Surrogate-model predictions

surrogate HSE06 predicts that the nearest-neighbour pair of substitutional Re on the Si site and Hf at a site normally held by Si in β-Si3N4 (remark: shallow levels aren't counted) has a -1/-2 charge-state transition energy above the VBM of 4.78 eV. ML-predicted HSE06 gives a complex of C substituting for O and a K atom at an interstitial site in ceria (CeO2) [Fm-3m] (remark: shallow levels aren't counted) a position of the 0/-1 level above the VBM of 2.59 eV. ML-estimated HSE06 gives the nearest-neighbour pair of Co at an interstitial site and Sb substituting for Si in silicon (remark: shallow levels aren't counted) an energy of the +2/+1 transition above the valence band top of 0.74 eV. surrogate HSE06 gives an interstitial Cu atom and Ta at a site normally held by Hf on neighbouring sites in HfO2 [Pca21] (remark: shallow levels aren't counted) a position of the +1/0 level above the VBM of 4.69 eV. estimated HSE06 predicts that Ga on Si's site next to vanadium (V, which isn't a vacancy) on Si's site in 4H-SiC [P63mc] (remark: shallow levels aren't counted) has a (-/2-) defect level above the top of the valence band of 2.56 eV. surrogate HSE06 gives the first-neighbour pair formed by substitutional Be on the Al site and one Cl atom in place of a host O atom in alpha-Al2O3 (remark: shallow levels aren't counted) a +3/+2 level relative to the VBM of 0.04 eV. ML-estimated HSE06 gives Cl occupying one N site in the first coordination shell of a vacant O site in orthorhombic Si2N2O (remark: shallow levels aren't counted) a transition level above valence band (0/-1) of 5.3 eV. ML-HSE06 predicts that a nearest-neighbor pair of a Nb_B substitution and Mg at a B site in h-BN (remark: shallow levels aren't counted) has a +2/+1 charge-state transition energy above the VBM of 0.57 eV. estimated HSE06 gives a defect pair of a substitutional B impurity at the Ga site and vanadium in an interstitial position in cubic GaAs (remark: shallow levels aren't counted) a transition level above valence band (+1/0) of 1.08 eV. estimated HSE06 predicts that a complex of Li at a Zr site and Zn at a Zr site in monoclinic ZrO2 (remark: shallow levels aren't counted) has a E(+1/0) − E_VBM of 0.72 eV. estimated HSE06 predicts that Si on the Ge site beside a Cl atom occupying a Ge site in alpha-Ge (remark: shallow levels aren't counted) has a 0/-1 charge-state transition energy above the VBM of 0.73 eV. surrogate HSE06 predicts that Ga on O's site next to interstitial Cu in Hf0.5Zr0.5O2 in hafnia's polar orthorhombic form, with Hf and Zr in alternate (001) planes (remark: shallow levels aren't counted) has a transition level above valence band (-1/-2) of 4.5 eV.